Estimated by a model fitted to DFT

cubic ScPd<sub>3</sub>(110) deposited on cubic CuCl(110) by surrogate r²SCAN+rVV10 (remark: this method failed a lab check: work of separation) → work per unit area to separate the interface into two free surfaces 1.91 J/m2